Estimates, from a fitted model

For each compound: ML-estimated dielectric constant; ML-estimated bulk modulus [GPa]
Sr3CaNb2O8.98Al0.02 is 32.9, 125
Co0.38V2.62O4 is 16.3, 189
Ge1.59Bi1.69In0.25Te5 is 78, 35.7
Mg4Ta2S9 is 16.8, 59
Cd2Si is 22.8, 63
Ba2YNbNd0.0006Ce0.0154O6.032 is 42.9, 145
RbFe2CNO4 is 8.5, 55
BaNd2Nb2O9 is 41.2, 117
NbZn2HO5 is 13.2, 101
SrLa2Eu4SnO12 is 20.5, 135
TeSe2 is 21.8, 19.2
Ca4NdB3S10 (Cm, #8) is 11.2, 49.9
Sr3Sn3Ge9W2O33 is 12.4, 87
La0.0186Fe0.9114O is 22.5, 160
K2Mo2P3ClO15 is 9.2, 34.4
Li2As2PdO7 (Imma, #74) is 7.1, 55
SmCl3O9 is 6.8, 31.4
EuTiSbO6 is 22.4, 156
ScLiGe2O6 is 9.6, 99
CsPrRe2O8 is 11.7, 46.4
SrLi2P4O12 is 6.8, 56
CeBrO is 13.2, 53
Nd2MnZnO6 is 21.8, 169
Ir3C10SO10 is 4.95, 19.2
Ba3Mn0.06Sc0.94RhO6 is 15.4, 116
Ca2NdLu4AlO11 is 19.9, 153
Gd2ZnO4 is 14.4, 124
ErMn0.7Mo0.3O3 is 23.3, 153
Na2NiGePt2O8 is 9.0, 102
CaNdGaO4 is 17.0, 133
Sr2Ce0.0144NdNbIn0.0036O6.04 is 31.1, 131
Sr6Tb2Ge4O17 (P63/mmc) is 11.7, 99